copper, dilute In dopant / ML-r2SCAN / solution enthalpy referenced to the pure solute element 0.4 eV
a-Ga$_{11}$Si$_{40}$Sb$_{20}$Se$_{29}$ / ML-HSE06 (remark: a learned potential made the glass) / predicted energy gap excluding band tails 1.8 eV
Ti$_3$GaC (#221) / ML-r2SCAN / bulk modulus 164 GPa
SrCuF4 (Pnma), Ni on Cu's site / ML-HSE06 (remark: further charges may be stable) / acceptor level (0/-1) above E$_v$ 4.1 eV